Surrogate-model predictions

estimated r²SCAN+rVV10 predicts that HfSi$_2$(010) on cubic C(111) (remark: this method failed a lab check: work of separation) has a work of separation of 5.04 J/m².
estimated r²SCAN+rVV10 predicts that Nb(111) on CuAl$_2$(110) has a work of separation of 4.35 J/m².
estimated r²SCAN+rVV10 gives P63/mmc Ti3SiC2(0001) on R-3m RbTbSe2(0001) (remark: this method failed a lab check: work of separation) a work of separation of 0.57 J/m².
estimated r²SCAN+rVV10 gives MgB$_2$(0001) on Gd$_2$BiO$_2$(101) a work of separation of 2.12 J/m².
estimated r²SCAN+rVV10 gives Cmcm NbB(001) on P-4m2 InGaSb2(112) [zincblende (110)] (remark: this method failed a lab check: work of separation) a work of separation of 1.99 J/m².
estimated r²SCAN+rVV10 gives Pt(100) on MgB$_9$N(10$\bar{1}$1) (remark: this method failed a lab check: work of separation) a work of separation of 4.56 J/m².
estimated r²SCAN+rVV10 predicts that Fm-3m Al(111) on Pnma LaBO3(011) (remark: this method failed a lab check: work of separation) has a work of separation of 0.67 J/m².
estimated r²SCAN+rVV10 predicts that MgAu(110) on PdHg(101) has a work of separation of 1.96 J/m².
estimated r²SCAN+rVV10 predicts that Im-3m Mo(110) on R-3m PtCoO2(01-12) has a work of separation of 3.99 J/m².
estimated r²SCAN+rVV10 gives Fm-3m Cu(111) on C2/c YNbO4(22-1) (remark: this method failed a lab check: work of separation) a work of separation of 1.02 J/m².
estimated r²SCAN+rVV10 gives Nb$_3$Pt(100) on Hf$_5$Te$_4$(100) a work of separation of 2.01 J/m².
estimated r²SCAN+rVV10 gives YPo(100) on PrOBr(001) (remark: this method failed a lab check: work of separation) a work of separation of 0.34 J/m².
estimated r²SCAN+rVV10 predicts that Ni$_2$In$_3$(10$\bar{1}$0) on ZrIr$_3$(100) has a work of separation of 3.81 J/m².
estimated r²SCAN+rVV10 predicts that La$_{10}$Si$_8$O$_3$(10$\bar{1}$0) on TiO$_2$(101) (P4$_2$/mnm) (remark: this method failed a lab check: work of separation) has a work of separation of 1.67 J/m².
estimated r²SCAN+rVV10 gives Mo$_2$N(001) on YPd$_3$(111) a work of separation of 2.89 J/m².
estimated r²SCAN+rVV10 gives Rh(111) on tetragonal BaTiO$_3$(110) (remark: this method failed a lab check: work of separation) a work of separation of 1.36 J/m².